Estimated by a model fitted to DFT

{"compound": "ZrGe(001) deposited on Nb5Te4(110)", "method": "ML-predicted r2SCAN+rVV10", "work of separation (WoS) [J/m²]": 1.18}